Surrogate-model predictions

The As interstitial carrying total charge +3 in SiC (4H) was studied in ML-r2SCAN, where its diffusion barrier equals 2.47 eV.